Estimated by a model fitted to DFT

MgSiAs2 (001) covered by Ba2ZrO4 (001)
functional: estimated r2SCAN+rVV10
work of interfacial separation: 1 J m⁻²

Ir (100) covered by Pt (100)
functional: estimated r2SCAN+rVV10
work of interfacial separation: 6 J m⁻²

In (101) covered by Ni5Ge3 (100)
functional: estimated r2SCAN+rVV10
work of interfacial separation: 2.4 J m⁻²

bcc W (111) covered by YGe3 (010)
functional: estimated r2SCAN+rVV10
work of interfacial separation: 4.2 J m⁻²

I4/mcm Ta2B(211) on P63/mmc V2AlC(10-10)
functional: estimated r2SCAN+rVV10
work of interfacial separation: 3.1 J m⁻²

RbNdSe2 (10-14) covered by FeAl3Si2 (110)
functional: estimated r2SCAN+rVV10
remark: this method failed a lab check: work of separation
work of interfacial separation: 0.9 J m⁻²

F-43m YPtSb(100) on P4/nmm LaOBr(001)
functional: estimated r2SCAN+rVV10
work of interfacial separation: 0.4 J m⁻²

HgPo (110) covered by Pt (111)
functional: estimated r2SCAN+rVV10
work of interfacial separation: 2.3 J m⁻²

ZnFe2O4 (110) covered by LaLuO3 (100)
functional: estimated r2SCAN+rVV10
work of interfacial separation: 2.7 J m⁻²

cubic TaN (100) covered by ScSe (100)
functional: estimated r2SCAN+rVV10
work of interfacial separation: 1.3 J m⁻²

Pm-3m Cu3Au(100) on P-3m1 CaMg2Bi2(10-11)
functional: estimated r2SCAN+rVV10
remark: this method failed a lab check: work of separation
work of interfacial separation: 1.5 J m⁻²

Si3Ge (110) [diamond structure (100)] covered by tetragonal MoO2 (001)
functional: estimated r2SCAN+rVV10
remark: this method failed a lab check: work of separation
work of interfacial separation: 1.8 J m⁻²

La4Ti3O12 (0001) covered by YCu5 (11-21)
functional: estimated r2SCAN+rVV10
remark: this method failed a lab check: work of separation
work of interfacial separation: 1.5 J m⁻²

Li2O (111) covered by Zr2N2S (0001)
functional: estimated r2SCAN+rVV10
work of interfacial separation: 0.6 J m⁻²

YNi2 (100) covered by Be (10-11)
functional: estimated r2SCAN+rVV10
work of interfacial separation: 3.5 J m⁻²

Cu2CdGeTe4 (103) covered by AgScO2 (11-20)
functional: estimated r2SCAN+rVV10
work of interfacial separation: 0.9 J m⁻²